| formula | symmetry | functional | estimated band gap [eV] |
|---|---|---|---|
| GaBa2O3F | P4/nmm, #129 | ML-HSE06 hybrid DFT | 3.80 |
| RhAgFr2Cl6 | Fm-3m, #225 | ML-HSEsol | 2.28 |
| SnMnCu2Se3S | Cm, #8 | ML-GW (G₀W₀@HSE06) | 0.93 |
| SnPb5Se6 | C2/m, #12 | ML-HSE06 hybrid DFT | 0.48 |